Machine-learning estimates, not calculations

When the TiO₂(100) (P4₂/mnm)/trigonal La₂O₃(01-11) interface is calculated with surrogate r²SCAN+rVV10, the work of separation is 1.18 J/m².

We ran surrogate r²SCAN+rVV10 on the hexagonal Nb₃S₄(10-10)/cubic NiMnSb(110) interface and found that its work of separation is 1.49 J/m².

When the tetragonal LaOF(101)/rhombohedral RbSmS₂(0001) interface is calculated with surrogate r²SCAN+rVV10, the work of separation is 0.25 J/m².

When the orthorhombic Y₃Ge₄(001)/orthorhombic AlGaN₂(100) [wurtzite (11-20)] interface is calculated with surrogate r²SCAN+rVV10 (remark: this method failed a lab check: work of separation), the work of separation is 2 J/m².

We ran surrogate r²SCAN+rVV10 on P6/mmm YB2(10-11) on P4/mcc NbTe4(100) and found that its work of separation is 1.38 J/m².

When the tetragonal Zr₉S₂(001)/cubic PbSe(100) interface is calculated with surrogate r²SCAN+rVV10 (remark: this method failed a lab check: work of separation), the work of separation is 2.65 J/m².

We ran surrogate r²SCAN+rVV10 on Cmc21 MoP2(111) on Cmce Ga(100) and found that its work of separation is 1.7 J/m².

When the hexagonal Zr₃Al₃C₅(0001)/hexagonal Dy(10-10) interface is calculated with surrogate r²SCAN+rVV10, the work of separation is 2.89 J/m².

When the cubic SrHg(100)/hexagonal ZnS(10-10) [4H polytype] interface is calculated with surrogate r²SCAN+rVV10 (remark: this method failed a lab check: work of separation), the work of separation is 1.46 J/m².

We ran surrogate r²SCAN+rVV10 on the cubic Al(100)/hexagonal TaSi₂(10-10) interface and found that its work of separation is 2.67 J/m².

When the cubic HoRh(110)/hexagonal TiB₂(10-12) interface is calculated with surrogate r²SCAN+rVV10, the work of separation is 3.45 J/m².

We ran surrogate r²SCAN+rVV10 on the cubic Ir₃Ge₇(100)/tetragonal KGa₃(112) interface (remark: this method failed a lab check: work of separation) and found that its work of separation is 2.02 J/m².

When the rhombohedral KYS₂(10-14)/orthorhombic P₂O₅(100) interface is calculated with surrogate r²SCAN+rVV10, the work of separation is 0.3 J/m².

We ran surrogate r²SCAN+rVV10 on the cubic LaMg₃(100)/cubic Nb(110) interface and found that its work of separation is 2.27 J/m².

We ran surrogate r²SCAN+rVV10 on the tetragonal NbTe₄(100)/trigonal SnSe₂(0001) interface (remark: this method failed a lab check: work of separation) and found that its work of separation is 0.27 J/m².

When the cubic ZrC(100)/orthorhombic Cu₃Al(001) interface is calculated with surrogate r²SCAN+rVV10, the work of separation is 2.07 J/m².

When the orthorhombic LaOS(201)/cubic SnF₃(100) interface is calculated with surrogate r²SCAN+rVV10, the work of separation is 0.98 J/m².

We ran surrogate r²SCAN+rVV10 on the orthorhombic Cu₃Al(001)/orthorhombic YSi(010) interface and found that its work of separation is 2.68 J/m².

We ran surrogate r²SCAN+rVV10 on Cmc21 WP2(010) on P6/mmm YGa2(11-20) and found that its work of separation is 1.96 J/m².

We ran surrogate r²SCAN+rVV10 on the cubic BaMoO₃(110)/tetragonal CuAlS₂(101) interface (remark: this method failed a lab check: work of separation) and found that its work of separation is 1.58 J/m².

We ran surrogate r²SCAN+rVV10 on the tetragonal FePt(001)/cubic LaZn(111) interface and found that its work of separation is 3.3 J/m².

We ran surrogate r²SCAN+rVV10 on the orthorhombic Sr₂Ge(001)/tetragonal Sr₄P₂O(110) interface and found that its work of separation is 0.69 J/m².

We ran surrogate r²SCAN+rVV10 on the orthorhombic ZrSi₂(021)/tetragonal NbP(001) interface and found that its work of separation is 3.58 J/m².

When P4/mmm FePt(101) on R-3m Bi(01-12) is calculated with surrogate r²SCAN+rVV10, the work of separation is 2.17 J/m².

When the tetragonal Cu₂ZnSiTe₄(001)/cubic Ba₂MgWO₆(100) interface is calculated with surrogate r²SCAN+rVV10, the work of separation is 1.15 J/m².

When the cubic LaNi₂(100)/cubic PrH₂(110) interface is calculated with surrogate r²SCAN+rVV10, the work of separation is 1.68 J/m².

When Pm-3m LuMg(110) on P42/mnm SnO2(100) is calculated with surrogate r²SCAN+rVV10 (remark: this method failed a lab check: work of separation), the work of separation is 5.27 J/m².

When P42/mnm TiO2(101) on P-31m SrSb2O6(10-11) is calculated with surrogate r²SCAN+rVV10, the work of separation is 1.27 J/m².

When F-43m CdS(110) on R-3m RbLuO2(0001) is calculated with surrogate r²SCAN+rVV10, the work of separation is 0.36 J/m².

When La(111)/SrMoO₄(001) is calculated with surrogate r²SCAN+rVV10 (remark: this method failed a lab check: a work of adhesion's change between two substrates), the work of separation is 1.52 J/m².

When the cubic RuAl(100)/cubic ScAuSn(110) interface is calculated with surrogate r²SCAN+rVV10 (remark: this method failed a lab check: work of separation), the work of separation is 4.15 J/m².

We ran surrogate r²SCAN+rVV10 on the monoclinic TaTe₂(20-1)/cubic ZrC(100) interface and found that its work of separation is 0.77 J/m².